Surrogate-model predictions

Co-terminated FeSi-type CoSi(111) with a Ce(001) overlayer by estimated r2SCAN+rVV10 (remark: this method has passed no lab check, and failed one on pairs that react) → work of separation 3.54 J/m²